README: all listed values are machine-learned estimates of what the stated method would give and should not be cited as calculations or measurements. Some random noise has been added.

In the case of a single In atom replacing La in the first coordination shell of one Mo atom in an interstitial position in hexagonal La2O3, the binding energy (separated minus paired, all defects neutral) from ML-HSE06 is about 1.30 eV.
Note on one Cr atom in place of a host Ga atom and the S_P substitutional defect on neighbouring sites in GaP (F-43m): complex binding energy (sum of the two neutral formation energies minus that of the neutral pair) with ML-HSE06 is 0.74 eV.
Turning to an interstitial Ru atom and interstitial Na in adjacent positions in the CaF2 (Fm-3m) lattice, the ML-HSE06 binding energy (energy released when two neutral defects form a neutral pair) amounts to about 0.4 eV.
Applied to an extra Cr atom between lattice sites and Ag at a site normally held by La in adjacent positions in the rhombohedral LaAlO3 lattice, ML-HSE06 gives the pair binding strength (energy by which the neutral pair lies below its separate neutral constituents) as 6.08 eV.
The ML-HSE06 number for the binding energy (drop in energy from two distant neutral defects to one neutral pair) of rhombohedral LaAlO3 with the Sb_O substitutional defect sitting right next to substitutional Fe on the La site is 5.1 eV.
As for an adsorbed Na atom and the Nb adatom side by side in monolayer WSe2, the binding energy (neutral pair relative to its separate neutral parts, positive if bound) with ML-HSE06 comes out at 0.3 eV.
